The room-temperature ML-estimated second-order elastic constant C12 of ZrC0.8836N0.0564 comes to 108 GPa.
ZrMo2Hg4 datasheet
ML-estimated C_12 (typ.): 99 GPa